# ML estimates for known or invented materials

crystal & symmetry & method & predicted onset above band gap [eV] \\
\hline
CaLa3Ni2Cr2O12 & C2 & ML-r2SCAN+U shifted to the HSE06 gap & 0.077 \\